Machine-learning estimates, not calculations

{"compound": "4H-silicon carbide", "system": "defect pair of nitrogen at the carbon position and a copper interstitial", "method": "ML-estimated DFT-HSE06", "binding energy (positive if they attract) (between neutral defects) [eV]": 1.62}
{"compound": "monoclinic zirconium dioxide", "space_group": "P2_1/c", "system": "defect pair of cadmium at the zirconium position and scandium at the zirconium position", "method": "surrogate DFT-HSE06", "binding energy (positive if they attract) (Cd_Zr(+1) + Sc_Zr(0) → Cd_Zr–Sc_Zr(+1)) [eV]": 0.78}
{"compound": "zinc-blende InP", "space_group": "F-43m", "system": "Cd on In's site next to interstitial F", "method": "ML-estimated DFT-HSE06", "binding energy (positive if they attract) (between neutral defects) [eV]": 0.88}
{"compound": "wurtzite GaN", "space_group": "P63mc", "system": "Re on Ga's site next to interstitial O", "method": "estimated DFT-HSE06", "binding energy (positive if they attract) (Re_Ga(+1) + O_i(-2) → Re_Ga–O_i(-1)) [eV]": 1.7}
{"compound": "monoclinic InGaZnO4 (IGZO)", "space_group": "P2/m", "system": "defect pair of fluorine at the oxygen position and sulfur at the oxygen position, ordered alloy", "method": "surrogate DFT-HSE06", "binding energy (positive if they attract) (between neutral defects) [eV]": 0.17}
{"compound": "zinc-blende ZnS", "system": "defect pair of bromine at the sulfur position and a cobalt interstitial", "method": "surrogate DFT-HSE06", "binding energy (positive if they attract) (Br_S(+1) + Co_i(+1) → Br_S–Co_i(+2)) [eV]": -0.38}
{"compound": "monoclinic gallium(III) oxide", "system": "defect pair of zirconium at the gallium position and zirconium at the gallium position", "method": "estimated DFT-HSE06", "binding energy (positive if they attract) (between neutral defects) [eV]": -0.31}
{"compound": "cubic BN (boron nitride)", "space_group": "F-43m", "system": "defect pair of iron at the boron position and a sodium interstitial", "method": "estimated DFT-HSE06", "binding energy (positive if they attract) (Fe_B(-1) + Na_i(0) → Fe_B–Na_i(-1)) [eV]": 1.68}
{"compound": "B1 magnesium oxide", "system": "defect pair of antimony at the magnesium position and a hydrogen interstitial", "method": "surrogate DFT-HSE06", "binding energy (positive if they attract) (Fermi level at the conduction band's bottom) [eV]": 0.38}
{"compound": "CaF2", "space_group": "Fm-3m", "system": "Zn on Ca's site next to interstitial F", "method": "ML-predicted DFT-HSE06", "binding energy (positive if they attract) (Zn_Ca(0) + F_i(-1) → Zn_Ca–F_i(-1)) [eV]": 0.39}
{"compound": "diamond cubic silicon", "system": "defect pair of selenium at a substitutional site and a chromium interstitial", "method": "estimated DFT-HSE06", "binding energy (positive if they attract) (between neutral defects) [eV]": 0.98}
{"compound": "zinc-blende SiGe", "space_group": "F-43m", "system": "Bi on Si's site next to Sb on Ge's site, an ordered alloy", "method": "surrogate DFT-HSE06", "binding energy (positive if they attract) (Bi_Si(-1) + Sb_Ge(+1) → Bi_Si–Sb_Ge(0)) [eV]": 0.5}